Estimates for ideal, clean interfaces

Pnma TiB(001) on P63/mmc Sm(0001) was studied in ML-r2SCAN+rVV10, where its work of separation per unit area equals 3.23 J/m^2.